Task: estimate the ML-r2SCAN+rVV10 result for Ga3AsO3 (Cm) (remark: without LO-TO splitting).
Answer: highest Γ-point phonon frequency 698 cm^-1

Q: What does ML-HSE06 + spin-orbit coupling give for GaAs/ZnS0.375Se0.625 on InP(001) (remark: this method failed a lab check)?
A: The valence-band edge of GaAs above that of ZnS₀.₃₇₅Se₀.₆₂₅ is 0.93 eV.

Task: estimate the ML-r2SCAN result for a VNi₂Ga/O-terminated diamond(111) Schottky contact.
Answer: γ_int -4.39 J/m²

Task: estimate the ML-r2SCAN result for La5Ru3 (P4/mmm).
Answer: bulk modulus K 54 GPa

Q: What does ML-r2SCAN give for YBiSe₆ (P3̄c1, #165) (remark: without LO-TO splitting)?
A: The highest Γ-point phonon frequency is 238 cm^-1.

Q: What does ML-HSE06 give for the (10-1) surface of CuAuSeS3 (P21/m) (from the bulk band edges)?
A: The ionization energy is 5.97 eV.

Q: What does ML-r2SCAN give for a TiSi/InGaAs₂(001) Schottky contact?
A: The γ_int is 0.73 J/m².

Task: estimate the ML-r2SCAN result for Pd₃Pt₄Ge (I4/mmm, #139).
Answer: G 46.2 GPa